Surrogate-model predictions (not simulated directly).

Crystal & Functional & Remark & Predicted Tauc gap [eV] \\
\hline
non-crystalline GeSiSeS (atomic ratio Ge:Si:Se:S = 42:24:17:17) & ML-r2SCAN with HSE06's shift & a learned potential made the glass; this method failed a lab check & 0.96 \\
amorphous Si65Zn19B16 oxynitride with 76% N & ML-r2SCAN with HSE06's shift & a learned potential made the glass; this method failed a lab check & 4.18 \\
amorphous Si72Co28 oxynitride with 19% N & ML-r2SCAN with HSE06's shift & a learned potential made the glass; this method failed a lab check & 4.46 \\
non-crystalline La$_{15.5}$Ta$_{9.7}$Al$_{5.8}$Bi$_{5.1}$O$_{63.9}$ & ML-r2SCAN with HSE06's shift & a learned potential made the glass; this method failed a lab check & 4.37 \\
non-crystalline GeTeSe (atomic ratio Ge:Te:Se = 35:55:10) & ML-r2SCAN with HSE06's shift & a learned potential made the glass; this method failed a lab check & 0.54 \\
non-crystalline Mg$_{13.4}$Si$_{12.3}$Sn$_{9.6}$B$_{3.1}$O$_{61.7}$ & ML-r2SCAN with HSE06's shift & a learned potential made the glass; this method failed a lab check & 4.04 \\
amorphous Al48Mg32La20 oxide & ML-r2SCAN with HSE06's shift & a learned potential made the glass; this method failed a lab check & 5.76 \\
non-crystalline Si$_{29.3}$Mg$_{6}$O$_{64.7}$ & ML-r2SCAN with HSE06's shift & a learned potential made the glass; this method failed a lab check & 6.79 \\